* Si(111)/Sc5Si3 interface, with interfacial Ag: ML-r²SCAN interface energy E_int 0.75 J/m2
* Au2Pb on c-BN(110): ML-r²SCAN interface energy E_int 3.41 J/m2
* AlP(110)/YC2 interface: ML-r²SCAN interface energy E_int 0.09 J/m2
* Ge(001)/TaN interface: ML-r²SCAN interface energy E_int -0.15 J/m2
* Si(001)/VB2 interface, with interfacial Li: ML-r²SCAN interface energy E_int 1.46 J/m2
* O-terminated diamond(001)/ErSi interface: ML-r²SCAN interface energy E_int -4.35 J/m2
* AlAs(110)/HfC interface: ML-r²SCAN interface energy E_int 1.09 J/m2
* Ga2AsP(001)/CoAl interface: ML-r²SCAN interface energy E_int 1.37 J/m2